Estimated by a model fitted to DFT

Task: estimate the ML-estimated r2SCAN+rVV10 result for a film of scandium(0001) on yttrium orthosilicate (001) (remark: this method failed a lab check: a work of adhesion's change between two substrates).
Answer: ideal work of separation 1.64 J m⁻²

Q: What does ML-estimated r2SCAN+rVV10 give for ScPd3(100) (Pm-3m) on a praseodymium scandate (001) (Pnma) substrate (remark: this method failed a lab check: work of separation)?
A: The ideal work of separation is 1.8 J m⁻².

Task: estimate the ML-estimated r2SCAN+rVV10 result for Cmcm AgCuS(010) on P-3m1 La2O2Se(01-11).
Answer: ideal work of separation 0.72 J m⁻²

Task: estimate the ML-estimated r2SCAN+rVV10 result for silver bromide (100) (Fm-3m) on a rubidium selenide (111) (Fm-3m) substrate.
Answer: ideal work of separation 0.46 J m⁻²

Task: estimate the ML-estimated r2SCAN+rVV10 result for CoPt(101) (P4/mmm) on a LaRu2(111) (Fd-3m) substrate.
Answer: ideal work of separation 3.36 J m⁻²

Q: What does ML-estimated r2SCAN+rVV10 give for germanium telluride (100) (Fm-3m) on a bismuth phosphate (10-10) (P3121) substrate?
A: The ideal work of separation is 0.37 J m⁻².

Q: What does ML-estimated r2SCAN+rVV10 give for silica(101) (P41212) on a magnesium tetraboride (100) (Pnma) substrate?
A: The ideal work of separation is 1.91 J m⁻².

Q: What does ML-estimated r2SCAN+rVV10 give for P-3m1 PdTe2(0001) on P63/mcm Zr5Si3(0001)?
A: The ideal work of separation is 2.6 J m⁻².

Q: What does ML-estimated r2SCAN+rVV10 give for P42/mnm RuO2(101) on I4/mmm WSi2(001)?
A: The ideal work of separation is 3.24 J m⁻².

Task: estimate the ML-estimated r2SCAN+rVV10 result for Ibam SiSe2(010) on R-3m LaCuO2(01-12).
Answer: ideal work of separation 0.35 J m⁻²

Q: What does ML-estimated r2SCAN+rVV10 give for hafnium(10-11) (P63/mmc) on a calcium zirconate (001) (Pnma) substrate (remark: this method failed a lab check: work of separation)?
A: The ideal work of separation is 2.3 J m⁻².

Task: estimate the ML-estimated r2SCAN+rVV10 result for lanthanum monoselenide (100) (Fm-3m) on a niobium nitride (100) (Fm-3m) substrate.
Answer: ideal work of separation 1.24 J m⁻²

Q: What does ML-estimated r2SCAN+rVV10 give for KHgF3(100) (Pm-3m) on a titanium dioxide (100) (P42/mnm) substrate?
A: The ideal work of separation is 1.43 J m⁻².

Q: What does ML-estimated r2SCAN+rVV10 give for V3Ge(111) (Pm-3n) on a molybdenum diselenide (0001) (P63/mmc) substrate (remark: this method failed a lab check: work of separation)?
A: The ideal work of separation is 1.44 J m⁻².

Task: estimate the ML-estimated r2SCAN+rVV10 result for trinickel silicide (100) (Pm-3m) on a thorium(IV) phosphide (110) (I-43d) substrate (remark: this method failed a lab check: work of separation).
Answer: ideal work of separation 3.57 J m⁻²

Q: What does ML-estimated r2SCAN+rVV10 give for Fm-3m Al(110) on Pnma Nb2C(100)?
A: The ideal work of separation is 3.81 J m⁻².

Q: What does ML-estimated r2SCAN+rVV10 give for Fm-3m Al(110) on Fm-3m Pd(110)?
A: The ideal work of separation is 5.9 J m⁻².

Q: What does ML-estimated r2SCAN+rVV10 give for scandium monosulfide (100) (Fm-3m) on a MgSe2(110) (Pa-3) substrate (remark: this method failed a lab check: work of separation)?
A: The ideal work of separation is 1.6 J m⁻².

Task: estimate the ML-estimated r2SCAN+rVV10 result for YIr2(111) (Fd-3m) on an yttrium dodecaboride (111) (Fm-3m) substrate.
Answer: ideal work of separation 5.59 J m⁻²

Q: What does ML-estimated r2SCAN+rVV10 give for P6/mmm BaAg5(11-21) on P63mc AlN(11-20) (remark: this method failed a lab check: work of separation)?
A: The ideal work of separation is 1.2 J m⁻².

Task: estimate the ML-estimated r2SCAN+rVV10 result for lanthanum fluoride selenide (10-10) (P63/mmc) on a ruthenium diphosphide (101) (Pnnm) substrate.
Answer: ideal work of separation 0.58 J m⁻²

Q: What does ML-estimated r2SCAN+rVV10 give for zirconium monosulfide (001) (P4/nmm) on a bismuth vanadate (010) (C2/c) substrate (remark: this method failed a lab check: work of separation)?
A: The ideal work of separation is 1.49 J m⁻².

Task: estimate the ML-estimated r2SCAN+rVV10 result for magnesium ditelluride (100) (Pa-3) on a manganese sulfide (100) (Fm-3m) substrate.
Answer: ideal work of separation 0.49 J m⁻²

Q: What does ML-estimated r2SCAN+rVV10 give for HfMo2(100) (Fd-3m) on a SrMg2As2(0001) (P-3m1) substrate (remark: this method failed a lab check: work of separation)?
A: The ideal work of separation is 2.38 J m⁻².

Task: estimate the ML-estimated r2SCAN+rVV10 result for MgAu(111) (Pm-3m) on an yttrium tetraboride (100) (P4/mbm) substrate.
Answer: ideal work of separation 2.2 J m⁻²

Q: What does ML-estimated r2SCAN+rVV10 give for Pm-3m NdCd(100) on Pm-3m NdHg(100)?
A: The ideal work of separation is 3.19 J m⁻².

Task: estimate the ML-estimated r2SCAN+rVV10 result for LaMg3(100) (Fm-3m) on a Ho2O2Se(01-11) (P-3m1) substrate (remark: this method failed a lab check: work of separation).
Answer: ideal work of separation 1.48 J m⁻²

Q: What does ML-estimated r2SCAN+rVV10 give for Pm-3m ScAl3(110) on Fm-3m PbS(100) (remark: this method failed a lab check: work of separation)?
A: The ideal work of separation is 1.47 J m⁻².

Task: estimate the ML-estimated r2SCAN+rVV10 result for Ta(110) on Mo-ended SrMoO3(001) (cubic perovskite structure) (remark: this method has passed no lab check, and failed one on pairs that react).
Answer: ideal work of separation 3.68 J m⁻²

Q: What does ML-estimated r2SCAN+rVV10 give for zirconium dichloride (0001) (R3m) on a gallium selenide (0001) (P-6m2) substrate?
A: The ideal work of separation is 0.24 J m⁻².

Task: estimate the ML-estimated r2SCAN+rVV10 result for neodymium scandate (100) (Pnma) on a lithium peroxide (10-12) (P63/mmc) substrate.
Answer: ideal work of separation 1.69 J m⁻²

Q: What does ML-estimated r2SCAN+rVV10 give for TbZn(100) (Pm-3m) on a rubidium hexachlorostannate (100) (Fm-3m) substrate (remark: this method failed a lab check: work of separation)?
A: The ideal work of separation is 1.57 J m⁻².